Read every value below as a machine-learned estimate of what the stated method would give, not as a calculation or measurement. Some random noise has been added.

For the neutral-pair binding energy of a single Co atom replacing Si paired with C on the Ge sublattice at nearest-neighbour distance in SiGe (F-43m), ML-HSE06 yields about 0.2 eV.
Result for the complex formed when Cl at an interstitial site joins a cluster of two Si substituted next to a vacancy in Ge, ML-HSE06 level, trap binding energy (last interstitial only, all species neutral, positive if trapped): about 3.3 eV.
Checked the ML-HSE06 pair stabilization energy (energy saved by combining two neutral defects into a neutral complex) for an interstitial Li atom with interstitial Li as its nearest neighbour in germanium and got about 0.6 eV.
System: an interstitial Ru atom adjacent to Cu occupying one Si site in SiGe; functional: ML-HSE06; binding energy (drop in energy from two distant neutral defects to one neutral pair): about 1.61 eV.
In the ML-HSE06 description of silicon with Ta at a site normally held by Si sitting right next to substitutional Ta, the binding energy (energy released when two neutral defects form a neutral pair) is 2.28 eV.
The value we adopt for the ML-HSE06 complex binding energy (sum of the two neutral formation energies minus that of the neutral pair) of substitutional S immediately neighbouring the W_Si substitutional defect in Si (Fd-3m) is 2.2 eV.
Within the ML-HSE06 approximation, the defect-defect binding energy for an interstitial Zr atom as a nearest neighbour of Te occupying one Ge site in Ge (Fd-3m) (remark: all defects neutral) takes the value 1.32 eV.
At the ML-HSE06 level, the defect binding energy (pair and separate parts all uncharged, positive means bound) for SiGe containing the Hf-on-Si substitution and the Pd-on-Ge substitution as nearest neighbours is about 1.4 eV.
In ML-HSE06, the neutral-pair binding energy (positive when the pair is more stable than its separate neutral parts) associated with the nearest-neighbour pair of one Mn atom in place of a host Si atom and a single In atom replacing Si in silicon is 0.6 eV.
This section concerns Ge containing an extra Cl atom between lattice sites attached to the vacancy-centred N4V cluster, whose neutral-interstitial binding energy in ML-HSE06 is about 2.77 eV.
For a system consisting of the defect in Si (Fd-3m) made by adding B at an interstitial site to a dopant-vacancy complex of composition GaV, the ML-HSE06 interstitial detachment energy (cost of moving the added interstitial far from the cluster, all species neutral) is about 6.8 eV.
System: a single Zn atom replacing Ge and a single Cr interstitial in adjacent positions in the germanium lattice (remark: all defects neutral); functional: ML-HSE06; defect-pair binding energy: 1.5 eV.
